Machine-learning estimates, not calculations

Compound; Symmetry; Case; Method; Energy barrier for diffusion (excluding formation) [eV]
SiC; P63mc; S interstitial [+1], 4H; ML-estimated r2SCAN; 1.85